SnB4Se7 (space group Pmn21) was studied in ML-DFT-HSE06, where its electronic polarizability equals 38.8 Å³ per formula unit.
Within ML-DFT-HSE06, HfZnN2 (space group #156) is found to have an electronic polarizability of 7.6 Å³ per formula unit.
Ge5H4MnN2O5 (space group P21) was studied in ML-r2SCAN+rVV10 and HSE06, where its electronic polarizability equals 22.1 Å³ per formula unit.
AgRbKP (space group #161) was studied in ML-r2SCAN and r2SCAN+rVV10, where its electronic polarizability equals 16.7 Å³ per formula unit.
Within ML-r2SCAN and r2SCAN+rVV10, ReCaF6 (space group #148) is found to have an electronic polarizability of 8.2 Å³ per formula unit.
Within ML-DFT-r2SCAN, Al7Ba7RbO18 (space group #7) is found to have an electronic polarizability of 50.6 Å³ per formula unit.
Within ML-DFT-r2SCAN, Tl2Sb2SeS3 (space group #2) is found to have an electronic polarizability of 41.2 Å³ per formula unit.
Pd2ZnO5 (space group #63) was studied in ML-r2SCAN+U and HSE06, where its electronic polarizability equals 15.6 Å³ per formula unit.